Machine-learning estimates, not calculations

Cu15Si4 (110) (I-43d) on top of CoPt (001) (P4/mmm) by estimated r2SCAN+rVV10 -> W_sep 4.15 J/m²
P21/m Nb2Se3(10-1) on Im-3m V(110) by estimated r2SCAN+rVV10 -> W_sep 2.6 J/m²
I4/mcm Hf2Ge(101) on P-3m1 MgI2(0001) by estimated r2SCAN+rVV10 (remark: this method failed a lab check: work of separation) -> W_sep 0.27 J/m²
I4/mcm Fe2B(101) on I-42d CuGaSe2(101) by estimated r2SCAN+rVV10 (remark: this method failed a lab check: work of separation) -> W_sep 1.47 J/m²
MgAu (110) (Pm-3m) on top of ScVO4 (110) (I4_1/amd) by estimated r2SCAN+rVV10 (remark: this method failed a lab check: work of separation) -> W_sep 0.88 J/m²
Nb3Pt (100) (Pm-3n) on top of Ni2Ge (100) (Pnma) by estimated r2SCAN+rVV10 -> W_sep 3.94 J/m²
TbHg (111) (Pm-3m) on top of Tc (0001) (P6_3/mmc) by estimated r2SCAN+rVV10 -> W_sep 3.34 J/m²
NbAs2 (10-1) (C2/m) on top of Ti2O3 (11-20) (R-3c) by estimated r2SCAN+rVV10 -> W_sep 1.18 J/m²
Nb (110) (Im-3m) on top of Bi2Ru2O7 (111) (Fd-3m) by estimated r2SCAN+rVV10 -> W_sep 4.8 J/m²
V (110)/SiO2 (110) (rutile type) interface by estimated r2SCAN+rVV10 (remark: this method failed a lab check: a work of adhesion's change between two substrates) -> W_sep 2.11 J/m²
P-3m1 Sb2Te(0001) on P-3m1 Pd3P2S8(0001) by estimated r2SCAN+rVV10 (remark: this method failed a lab check: work of separation) -> W_sep 0.15 J/m²
LaMg3 (100) (Fm-3m) on top of PdCoO2 (0001) (R-3m) by estimated r2SCAN+rVV10 -> W_sep 4.78 J/m²
Ta4N5 (100) (I4/m) on top of Ti3AlC (100) (Pm-3m) by estimated r2SCAN+rVV10 -> W_sep 3.38 J/m²
I4/mcm Ta2Ni(110) on Pm-3m ScAl3(100) by estimated r2SCAN+rVV10 -> W_sep 3.97 J/m²
Pb (100) (Fm-3m) on top of ZnGeP2 (100) (I-42d) by estimated r2SCAN+rVV10 (remark: this method failed a lab check: work of separation) -> W_sep 0.77 J/m²
Fm-3m Pb(111) on Im-3m W(100) by estimated r2SCAN+rVV10 -> W_sep 2.95 J/m²
TaSe3 (10-1) (P2_1/m) on top of HfO2 (101) (P4_2/nmc) by estimated r2SCAN+rVV10 (remark: this method failed a lab check: work of separation) -> W_sep 0.31 J/m²
Im-3m Li(110) on Fm-3m KH(110) by estimated r2SCAN+rVV10 (remark: this method failed a lab check: work of separation) -> W_sep 0.54 J/m²
Cd (0001)/ilmenite-type ZnTiO3 (0001) interface by estimated r2SCAN+rVV10 (remark: this method failed a lab check: a work of adhesion's change between two substrates) -> W_sep 0.8 J/m²
HfB12 (111) (Fm-3m) on top of Os (10-10) (P6_3/mmc) by estimated r2SCAN+rVV10 -> W_sep 5.96 J/m²
BiFeO3 (11-20) (R3c) on top of AlGaAs2 (100) (P-4m2) [zincblende (110)] by estimated r2SCAN+rVV10 -> W_sep 1.89 J/m²
Ga (010)/WC-ended ζ-Fe2N-type W2C (110) interface by estimated r2SCAN+rVV10 (remark: this method has passed no lab check, and failed one on pairs that react) -> W_sep 2.96 J/m²
Nb2Se (001) (C2/m) on top of Ga2S3 (010) (Cc) by estimated r2SCAN+rVV10 (remark: this method failed a lab check: work of separation) -> W_sep 0.57 J/m²
SrZn2P2 (0001) (P-3m1) on top of K2O (111) (Fm-3m) by estimated r2SCAN+rVV10 -> W_sep 0.37 J/m²